A fitted model's guesses (not simulated directly)

When MoCs₂OCl₅ (No. 63) is calculated with ML-r2SCAN+U, the conduction-band effective mass is 12.0 m0.